(111) Fr2HNdBr6 surface [Fm-3m] / ML-r2SCAN+rVV10 (remark: 4f levels left out) / ionization potential (IP) 6.56 eV
NbPt2/SiGe(001) metal-semiconductor junction / ML-r²SCAN / interfacial energy 0.19 J m-2